README: all listed values are machine-learned estimates of what the stated method would give and should not be cited as calculations or measurements. Some random noise has been added.

The short answer is that the ML-estimated r2SCAN relaxed work of separation (impurity left on the energetically preferred surface) for the W(110)/Ni2Si(210) (Co2Si structure) interface after the addition of 0.17 ML of B (remark: not checked against measurements) is 4.11 J/m².
With exchange and correlation described by ML-estimated r2SCAN, the relaxed work of separation (impurity left on the energetically preferred surface) for the interface between Nb(110) and β-YF3-type YF3(010) containing 4.8 atoms/nm² of N (remark: not checked against measurements) is 0.7 J/m².
Density functional theory with ML-estimated r2SCAN+rVV10 puts the relaxed work of adhesion for the interface between Ir(111) and MgWO4(010) (wolframite structure) containing 8.0 atoms/nm² of Cr (remark: this method failed a lab check: a work of adhesion's change between two substrates) at 2.04 J/m2.
For the Ta(110)/corundum-type Al2O3(11-20) boundary decorated with C at a dose of 1.3e15 cm^-2 (remark: not checked against measurements), we find the ML-estimated r2SCAN relaxed interfacial work of separation to be 1.3 J/m².
The short answer is that the ML-estimated r2SCAN relaxed work of separation for an interface holding 0.75 ML of N between Cu(001) and ζ-Fe2N-type W2C(111) (remark: not checked against measurements) is 1.6 J/m2.
The work of adhesion (energy per area to part the interface into relaxed surfaces, leaving the impurity where the energy is lower) that ML-estimated r2SCAN assigns to the Ir(111)/Pt-ended delafossite-type PtCoO2(0001) interface with S at 0.14 monolayer coverage (remark: not checked against measurements) is 3.5 J/m².
